cubic Ti2NbMo [#216] by ML-r2SCAN meta-GGA → elastic constant (C44) 18.3 GPa
trigonal Sc9B3N2 [#164] by ML-r2SCAN meta-GGA → elastic constant (C44) 56.0 GPa
trigonal CrFe3Sb4 [#164] by ML-r2SCAN meta-GGA → elastic constant (C44) 53.0 GPa
cubic AlGa9Sn4Pd16 [#229] by ML-r2SCAN meta-GGA → elastic constant (C44) 46.6 GPa
orthorhombic ZnPd4Pt4 [#62] by ML-r2SCAN meta-GGA → elastic constant (C44) 72.5 GPa
monoclinic Zn2(SiO3)(SiO4) [#11] by ML-r2SCAN meta-GGA → elastic constant (C44) 30.3 GPa
orthorhombic Zr2RhAu [#38] by ML-r2SCAN meta-GGA → elastic constant (C44) 52.9 GPa
monoclinic Ta2VCo12W [#12] by ML-r2SCAN meta-GGA → elastic constant (C44) 139.1 GPa
HfCrB2 [Amm2] by ML-r2SCAN meta-GGA → elastic constant (C44) 200.0 GPa
cubic BaMg5Zn3Tc2Pd [#221] by ML-r2SCAN meta-GGA → elastic constant (C44) 35.4 GPa
orthorhombic Ba3InAlSi2 [#44] by ML-r2SCAN meta-GGA → elastic constant (C44) 17.0 GPa
tetragonal Ca6In20Ni9 [#83] by ML-r2SCAN meta-GGA → elastic constant (C44) 39.4 GPa
monoclinic La8CoAg2 [#12] by ML-r2SCAN meta-GGA → elastic constant (C44) 16.3 GPa
trigonal Zn3PtIn2Te6 [#164] by ML-r2SCAN+rVV10 → elastic constant (C44) 16.5 GPa
monoclinic TlAgP2O6 [#14] by ML-r2SCAN meta-GGA → elastic constant (C44) 11.9 GPa
Y3Au4Zn4 [Immm] by ML-r2SCAN meta-GGA → elastic constant (C44) 24.2 GPa